Formula  Space group  System  Method  Ionisation energy [eV]
RbBeAsO4  Pna21  (110) surface, from the bulk band edges  ML-r2SCAN+U  6.80
trigonal FeGa₂S₄  -  (01-11) facet, from the bulk band edges  ML-r2SCAN+rVV10  4.86
rhombohedral Bi₆WO₁₂  R-3  (0001) facet, from the bulk band edges  ML-DFT (r2SCAN)  5.75
Na3InCl6  P-31c  (10-10) surface, from the bulk band edges  ML-hybrid DFT (HSE06)  7.95
orthorhombic CsCu₂NbTe₄  Ama2  (100) facet, from the bulk band edges  ML-DFT (r2SCAN)  3.96
triclinic Na₃MnTi₂Se₆  P-1  (110) facet, from the bulk band edges  ML-hybrid DFT (HSE06)  4.77
hexagonal La₂CuZn₂P₃  P6₃/mmc  (0001) facet, from the bulk band edges  ML-hybrid DFT (HSE06)  4.23
tetragonal AgHg₂GaTe₄  I-42m  (001) facet, from the bulk band edges  ML-hybrid DFT (HSE06)  5.15